# Learned estimates of DFT results for possibly hypothetical materials (not simulated directly)

According to ML-HSE06, N replacing Se in silicon diselenide (SiSe₂) (space group #14) (remark: further charges may be stable) has a transition level ε(0/-1) measured from the VBM of 0.8 eV. At the ML-r2SCAN+rVV10 with HSE06 band edges level, Ca on Sr's site in Sr6SeS5 (space group C2/m) (remark: further charges may be stable) shows a transition level ε(0/-1) measured from the VBM of 3.8 eV. At the ML-HSE06 level, a S-on-Zn antisite defect in ordered Mg₀.₂Zn₀.₈S (space group #82) (remark: further charges may be stable) shows a transition level ε(0/-1) measured from the VBM of 2.1 eV. At the ML-HSE06 level, a native S interstitial in YCuOS (space group #2) (remark: further charges may be stable) shows a transition level ε(0/-1) measured from the VBM of 1.5 eV.